Estimated by a model fitted to DFT

Task: estimate the estimated HSE06 result for the Pt_C-C_i complex in 4H-SiC in P63mc (remark: shallow levels aren't counted).
Answer: (-1/-2) level measured from the valence band maximum 2.83 eV

Q: What does ML-estimated HSE06 give for Be on Zr's site next to Ge on Zr's site in monoclinic ZrO2?
A: The binding energy with the Fermi level at mid-gap is 0.43 eV.

Task: estimate the ML-HSE06 result for the P_Al-Cu_i pair in α-Al2O3.
Answer: binding energy (positive if they attract) (P_Al(+2) + Cu_i(+1) → P_Al–Cu_i(+3)) -0.34 eV

Task: estimate the estimated HSE06 result for a complex of Se on the O site and Y at a Hf site in monoclinic HfO2 in P21/c (remark: shallow levels aren't counted).
Answer: +3/+1 level, VBM-referenced 1.41 eV

Task: estimate the ML-estimated HSE06 result for the first-neighbour pair formed by Lu on the Si sublattice and the Na-on-Si substitution in α-quartz SiO2 (remark: shallow levels aren't counted).
Answer: 0/-1 thermodynamic level below the CBM 5.41 eV